Estimated by a model fitted to DFT

SiC (space group F-43m), N on Si moving with a neighbouring V_Si carrying total charge -2, 3C / ML-HSE06 / migration barrier 5.55 eV